Cs2AgSb in Cmcm by ML-r2SCAN+rVV10 → c-axis electron effective mass 0.37 m0